Compound & Space group & Theory & Result \\
\hline
Be3 O6 W1 & #146 & ML-hybrid DFT (HSE06) & electronic dielectric constant 4.09 \\
Bi(HCO$_{2}$)$_{3}$ & #167 & ML-r2SCAN and r2SCAN+rVV10 & electronic dielectric constant 3.06 \\
Ag1 Br4 V1 & #14 & ML-DFT (r2SCAN) & r2SCAN high-frequency relative permittivity 5.17 \\
MnCr2TeO8 & Cmmm & ML-hybrid DFT (HSE06) & electronic dielectric constant 5.60 \\